Surrogate-model predictions

Crystal & Theory & Remark & Work of separation [J/m²] \\
\hline
AlN (10-10) [P63mc] on top of BaNiO3 (10-10) [P63/mmc] & estimated r2SCAN+rVV10 & - & 0.9 \\
Nb (110) [Im-3m] on top of Co2MnSn (110) [Fm-3m] & estimated r2SCAN+rVV10 & - & 4.2 \\
Cu2ZnGeTe4 (001) [I-4] on top of ZrCoBi (100) [F-43m] & estimated r2SCAN+rVV10 & - & 2 \\
Al (111) [Fm-3m] on top of YSe (100) [Fm-3m] & estimated r2SCAN+rVV10 & - & 1.2 \\
TiSi2 (010) [Fddd] on top of LaSeF (0001) [P63/mmc] & estimated r2SCAN+rVV10 & this method failed a lab check: work of separation & 1.1 \\
V3Sb (110) [Pm-3n] on top of TlErS2 (0001) [R-3m] & estimated r2SCAN+rVV10 & this method failed a lab check: work of separation & 1.9 \\
Fm-3m YB12(111) on I41/amd TaBO4(110) & estimated r2SCAN+rVV10 & this method failed a lab check: work of separation & 2.2 \\
P-3m1 TiTe2(0001) on Pbam Y4C5(110) & estimated r2SCAN+rVV10 & - & 1.2 \\